# Surrogate-model predictions

We ran ML-DFT (r2SCAN) on Zr₆AuGa (I4/mmm) and found that its E_f is -0.29 eV atom⁻¹.